These calculated values have been blurred a little, so none is exact

A defect pair of a substitutional sulfur atom and a nickel interstitial defect (S_Si–Ni_i) in diamond cubic silicon [Fd-3m, no. 227] was studied in approximate hybrid DFT (HSE06), where its (+1/0) CTL above the VBM equals 0.41 eV.

Within approximate hybrid DFT (HSE06), a defect pair of fluorine replacing oxygen and strontium replacing zirconium (F_O–Sr_Zr) in m-zirconia (remark: the host may rearrange around F_O–Sr_Zr(+2); the host may rearrange around F_O–Sr_Zr(+1)) is found to have a (+2/+1) CTL above the VBM of 0.7 eV.